rhombohedral Al2O3(0001) covered by CaSe(100), fit 3; ML-r2SCAN+rVV10; interface dipole 0.3 eV
Zr5Se10S2 [Im-3m]; ML-r²SCAN; highest phonon frequency 312 cm-1